Output of a DFT surrogate for known or invented materials (not calculations)

Compound; Symmetry; Method; Imaginary part of the interband dielectric function at 1 eV
La₂Rh₄Ge₃Sc; P4̄m2, No. 115; ML-r2SCAN; 28.7
Na₃SrBi₈Au₄; R3̄m, No. 166; ML-r2SCAN+rVV10; 34.9
Sr5Pd6; Cmmm; ML-r2SCAN; 23.7
Br2La3Ir3; P-6m2; ML-r2SCAN; 9.4